Estimated by a model fitted to DFT

Na(110)–Ta-terminated CuAl2-type Ta$_2$B(001) interface by surrogate r2SCAN+rVV10 (remark: this method has passed no lab check, and failed one on pairs that react) → work of interfacial separation per unit area 1.43 J/m²
Fm-3m NiSi2(111) on Cmcm La3TaO7(110) by surrogate r2SCAN+rVV10 (remark: this method failed a lab check: work of separation) → interface separation energy 1.56 J/m²
Zr$_5$Te$_4$(100) covered by LaCuO$_3$(11$\bar{2}$0) by surrogate r2SCAN+rVV10 → interface separation energy 3.65 J/m²
Te(10$\bar{1}$0) covered by hexagonal Co(10$\bar{1}$1) by surrogate r2SCAN+rVV10 (remark: this method failed a lab check: work of separation) → interface separation energy 2.04 J/m²
PrScO$_3$(001) covered by LaMg(110) by surrogate r2SCAN+rVV10 (remark: this method failed a lab check: work of separation) → interface separation energy 1.74 J/m²
InP(110) covered by NiCl$_2$(0001) by surrogate r2SCAN+rVV10 → interface separation energy 0.22 J/m²
Sc$_2$O$_2$S(0001) covered by Ni$_3$N(0001) by surrogate r2SCAN+rVV10 (remark: this method failed a lab check: work of separation) → interface separation energy 1.43 J/m²
RbTmO$_2$(10$\bar{1}$1) covered by SiTe$_2$(0001) by surrogate r2SCAN+rVV10 (remark: this method failed a lab check: work of separation) → interface separation energy 0.38 J/m²
ScAlN$_2$(100) [wurtzite (11-20)] covered by monoclinic MoO$_2$(100) by surrogate r2SCAN+rVV10 (remark: this method failed a lab check: work of separation) → interface separation energy 2.89 J/m²
CaF$_2$(111) covered by CuAl$_2$(101) by surrogate r2SCAN+rVV10 (remark: this method failed a lab check: work of separation) → interface separation energy 0.38 J/m²
YPd$_3$(100) covered by V$_3$B$_4$(110) by surrogate r2SCAN+rVV10 → interface separation energy 3.53 J/m²
K$_2$Se(111) covered by BaMg$_2$Sb$_2$(0001) by surrogate r2SCAN+rVV10 → interface separation energy 0.45 J/m²
RuAl(110)–TiSi$_2$(111) (C49 type) interface by surrogate r2SCAN+rVV10 (remark: this method has passed no lab check, and failed one on pairs that react) → work of interfacial separation per unit area 3.76 J/m²
LiI(100) covered by TaN(10$\bar{1}$0) (P$\bar{6}$2m) by surrogate r2SCAN+rVV10 (remark: this method failed a lab check: work of separation) → interface separation energy 1.21 J/m²
CaCN$_2$(01$\bar{1}$2) covered by LaGa$_2$(0001) by surrogate r2SCAN+rVV10 (remark: this method failed a lab check: work of separation) → interface separation energy 0.98 J/m²
Zr$_2$Si(001) covered by Ta$_4$N$_5$(001) by surrogate r2SCAN+rVV10 → interface separation energy 3.98 J/m²
Ti$_2$InN(10$\bar{1}$0) covered by Tb(0001) by surrogate r2SCAN+rVV10 → interface separation energy 2.6 J/m²
I41/amd Sn(101) on Fm-3m HgPo(100) by surrogate r2SCAN+rVV10 → interface separation energy 0.93 J/m²
TaNi$_3$(001) covered by DyH$_2$(111) by surrogate r2SCAN+rVV10 → interface separation energy 2.8 J/m²
Cc Cu2SiS3(010) on Pnma ScAlO3(100) by surrogate r2SCAN+rVV10 → interface separation energy 1.53 J/m²
Fd-3m SrPd2(111) on Fm-3m Ca(100) by surrogate r2SCAN+rVV10 → interface separation energy 1.65 J/m²
K$_2$PtS$_2$(001) covered by MgTe$_2$(100) by surrogate r2SCAN+rVV10 → interface separation energy 0.32 J/m²
Cmce KO(110) on I41/amd ThSiO4(100) by surrogate r2SCAN+rVV10 → interface separation energy 1.23 J/m²
PrB$_6$(111) covered by Cu(100) by surrogate r2SCAN+rVV10 → interface separation energy 2.29 J/m²
SrTe(100) covered by TaRu(110) by surrogate r2SCAN+rVV10 (remark: this method failed a lab check: work of separation) → interface separation energy 1.24 J/m²
ε-GaSe(0001) covered by ZrB$_2$(0001) by surrogate r2SCAN+rVV10 (remark: this method failed a lab check: work of separation) → interface separation energy 1.67 J/m²
CaPtF$_6$(01$\bar{1}$2) covered by CoGe(100) by surrogate r2SCAN+rVV10 (remark: this method failed a lab check: work of separation) → interface separation energy 0.79 J/m²
hexagonal Co(0001) covered by Ti$_5$Si$_4$(101) by surrogate r2SCAN+rVV10 → interface separation energy 3.98 J/m²
ZrW$_2$(111) covered by ErMg(110) by surrogate r2SCAN+rVV10 → interface separation energy 3.59 J/m²
Li$_2$Se(110) covered by TaO$_2$(110) by surrogate r2SCAN+rVV10 (remark: this method failed a lab check: work of separation) → interface separation energy 0.81 J/m²
LaSn$_3$(111) covered by ZrTe(11$\bar{2}$0) by surrogate r2SCAN+rVV10 → interface separation energy 1.19 J/m²
Pm-3m Cu3Au(100) on Pm-3m AuZn(111) by surrogate r2SCAN+rVV10 → interface separation energy 2.96 J/m²